None of the values below was calculated or measured; each is a machine-learned estimate of what the named method would yield. Some random noise has been added.

Modelling the CuZn(110)/FeSi-structured CoSi(110) stack with 0.17 ML of C between the layers (remark: this method has passed no lab check, and failed one on pairs that react) with estimated r2SCAN+rVV10, one finds that the interfacial work of separation (both surfaces relaxed, impurity retained by the one that binds it more strongly) is 2.61 J m-2.
With exchange and correlation described by estimated r2SCAN+rVV10, the relaxed work of adhesion for the Ni(001)/rutile-structured RuO₂(110) stack with a sheet density of 2.6e14 Ti atoms per cm² between the layers (remark: this method has passed no lab check, and failed one on pairs that react) is 2.68 J m-2.
Within the estimated r2SCAN+rVV10 approximation, the separation energy per unit area (after relaxation, impurity kept on the side that minimizes the energy) for the Re(0001)/monoclinic tungsten trioxide-structured WO₃(010) junction incorporating 0.29 ML of O (remark: this method failed a lab check: a work of adhesion's change between two substrates) takes the value about 1.0 J m-2.
For an overlayer of Mg(0001) on Hf-ended orthorhombic perovskite-structured SrHfO₃(101) with 9.8 atoms of C per square nanometre at the buried interface (remark: this method failed a lab check: a work of adhesion's change between two substrates), the work of adhesion (energy per area to part the interface into relaxed surfaces, leaving the impurity where the energy is lower) expected from estimated r2SCAN+rVV10 is 0.7 J m-2.
For the Tl(0001)/aluminium diboride-structured MgB₂(101̄1) interface with P impurities at 3.7e14 cm⁻² (remark: not checked against measurements), we find the estimated r²SCAN work of adhesion (energy per area to part the interface into relaxed surfaces, leaving the impurity where the energy is lower) to be 0.76 J m-2.
Q: What is the estimated r²SCAN relaxed work of adhesion for molybdenum disilicide-structured MoSi₂(101) covered first with 8.0 atoms of Al per square nanometre and then with W(110) (remark: not checked against measurements)? A: 3.0 J m-2.
The entry for Mo-ended A15-structured Mo₃Si(110) covered first with 4.0e14 Cl atoms per square centimetre and then with TiN(001) (remark: this method has passed no lab check, and failed one on pairs that react) records the estimated r2SCAN+rVV10 work of separation after relaxation as 0.5 J m-2.
Q: What is the estimated r2SCAN+rVV10 relaxed work of adhesion for an interface holding 13.8 atoms/nm² of C between V(110) and orthorhombic perovskite-structured LaInO₃(100) (remark: this method failed a lab check: a work of adhesion's change between two substrates)? A: 1.21 J m-2.
As for Ru(0001) bonded to baryte-structured BaSO₄(100) with an amount of Cl equivalent to 0.21 ML in between (remark: not checked against measurements), the relaxed film-substrate work of separation with estimated r²SCAN comes out at 0.3 J m-2.
The entry for the interface between Pd(111) and HfO₂(111) (baddeleyite type) containing an amount of B equivalent to 0.47 ML (remark: not checked against measurements) records the estimated r²SCAN relaxed separation work as about 0.5 J m-2.
With exchange and correlation described by estimated r²SCAN, the relaxed adhesion energy (work per area to split the interface, minimized over which surface keeps the impurity) for an overlayer of Mg(0001) on Ti-ended 211 MAX-structured Ti₂AlN(0001) with an amount of H equivalent to 0.42 ML at the buried interface (remark: not checked against measurements) is about 2.2 J m-2.
For V-ended A15-structured V₃Si(001) covered first with Ti at 0.58 monolayer coverage and then with W(110) (remark: not checked against measurements), estimated r²SCAN gives the relaxed work of adhesion as about 4.9 J m-2.
For Hf-ended aluminium diboride-structured HfB₂(0001) covered first with O at an areal density of 4.3 nm^-2 and then with Ca(001) (remark: not checked against measurements), estimated r²SCAN gives the work of separation after relaxation as 1.5 J m-2.
The table lists the estimated r²SCAN relaxed separation energy per unit area for AgMg(110) on wurtzite-structured GaN(101̄0) with an amount of Cl equivalent to 0.17 ML trapped beneath the film (remark: not checked against measurements) as about 1.1 J m-2.
The table lists the estimated r2SCAN+rVV10 relaxed work of separation for the In(101)/rock salt-structured NaF(001) boundary decorated with an amount of C equivalent to 1.00 ML (remark: this method failed a lab check: a work of adhesion's change between two substrates) as 0.3 J m-2.
At the estimated r2SCAN+rVV10 level, the work of separation after relaxation for α-MoB-structured WB(112) covered first with 9.1e14 H atoms per square centimetre and then with Cr(110) (remark: this method has passed no lab check, and failed one on pairs that react) is about 3.19 J m-2.
Note on the interface between Ag(111) and TiSi₂(001) (C49 type) containing 10.5 atoms of H per square nanometre (remark: not checked against measurements): relaxed interfacial work of separation with estimated r²SCAN is about 0.76 J m-2.
The value we adopt for the estimated r²SCAN work of separation (relaxed, with the impurity staying on whichever surface gives the lower energy) of the Os(0001)/Ga₂O₃(100) (β-gallia type) stack with an amount of N equivalent to 0.62 ML between the layers (remark: not checked against measurements) is 0.1 J m-2.
